# A fitted model's guesses for real and hypothetical materials

When amorphous Al73Ga27 oxide is calculated with ML-r²SCAN+rVV10 (remark: a learned potential made the glass), the energy of formation ΔEf is -2.88 eV per atom.